All results below come from a machine-learned surrogate that estimates what the named method would give; none is a calculation or measurement. Some random noise has been added.

Entry for rock salt-structured NbC (001) covered first with 4.5 F atoms per square nanometre and then with Sn (100) (remark: this method has passed no lab check, and failed one on pairs that react): ML-predicted r²SCAN+rVV10 interfacial work of separation = 0.6 J/m².
[ML-predicted HSE06 hybrid DFT] The E$_{bind}$ for neutral defects (> 0 is attractive) for Li on Ge's site next to interstitial O in diamond-cubic Ge (Fd-3m) is 1.3 eV.
Next is the Ni (001)/Ta-terminated TaN (0001) (ε-TaN type) stack with 3.2 H atoms per square nanometre between the layers (remark: this method has passed no lab check, and failed one on pairs that react), where ML-predicted r²SCAN+rVV10 puts the relaxed work of adhesion at about 4.68 J/m².
According to ML-predicted HSE06 hybrid DFT, the binding energy (positive if they attract) (between neutral defects) for interstitial Cl next to interstitial Hf in h-BN (P63/mmc) equals 4.8 eV.
When H incorporated on the C sublattice complexed with Y incorporated on the Si sublattice (HC–YSi) in 3C-SiC is treated with ML-predicted HSE06 hybrid DFT, the binding energy (positive if they attract) (between neutral defects) is 2.8 eV.
With the ML-predicted HSE06 hybrid DFT functional, the binding energy of the complex for neutral defects (positive = bound) for interstitial H next to interstitial Ru in zinc-blende SiGe (F-43m, an ordered alloy) works out to 1.8 eV.
Question: For the vacancy-centred Ga2SV cluster in Si-I, what is the total binding energy (neutral cluster relative to all its separate neutral parts, positive if bound) in ML-predicted HSE06 hybrid DFT? Answer: 5.9 eV.
Question: For the complex formed by Ag incorporated on the Ga sublattice and an As vacancy defect in zinc-blende gallium monoarsenide (F-43m, No. 216), what is the binding energy E_b (neutral pair from neutral constituents, energy released on pairing) in ML-predicted HSE06 hybrid DFT? Answer: 2.5 eV.
